Estimates, from a fitted model

# ML-estimated band gap [electron volts]; ML-estimated Debye temperature [K]
silver strontium gallium sulfide AgSr₂GaS₄ = 2.60, 270
KZn2AlCl2O3 = 6.08, 280
Cr0.4CuW0.6O4 = 1.87, 370
LaBO₀.₉S₂.₁ = 3.31, 280
Ca0.37Ba0.63S (Fm-3m) = 3.90, 280
TbMn₀.₈Zn₀.₂AsO = 0.93, 280
V₃Ca₃ClO₁₀ = 3.00, 420
Te₀.₉SnSe₀.₁ = 0.22, 200
HfLi₉IN₄ = 3.08, 470
gallium indium nitride Ga₀.₉₈In₀.₀₂N = 3.18, 620
CsCuSeV = 1.36, 170
As₂.₉₄CoP₀.₀₆ = 0.37, 420
RbSbBr3 = 2.06, 140
lithium rubidium oxide Li₁.₅Rb₀.₅O = 4.74, 420
silver potassium tantalum telluride Ag₂.₆₄K₀.₃₆TaTe₄ = 1.43, 120
MgSn₀.₉Si₀.₁PSb = 1.23, 270
CdEuSiO₄ = 3.04, 370
Be2TbInTe5 = 1.03, 200
Ag₃As₀.₅₃Sb₀.₄₇S₃ = 1.91, 140
Cs₂Na₀.₉₂Li₀.₀₈YI₆ (P2₁/c, No. 14) = 3.83, 120
Ca2MgO2F2 = 7.13, 580
TbV2LaO8 (I41/amd) = 3.45, 390
potassium gallium disulfide = 3.65, 250
potassium scandium telluride KScTe₂ = 1.67, 210